Estimates for ideal, clean interfaces

Cmcm FeAl6(001) on Cmc21 K2S3(110); estimated r2SCAN+rVV10 (remark: this method failed a lab check: work of separation); W_sep 1.27 J m-2